Output of a DFT surrogate for real and hypothetical materials (not simulated directly):

Calculations on BaMgAu2Ga2 [No. 164] with ML-r2SCAN yield a bulk modulus K of 64 GPa. Calculations on In0.1875Ga0.8125Sb/In0.3125Al0.6875As0.875P0.125 on GaSb(001) with ML-HSE06+SOC (remark: this method failed a lab check) yield a conduction band offset (In0.3125Al0.6875As0.875P0.125 relative to In0.1875Ga0.8125Sb) of 0.04 eV.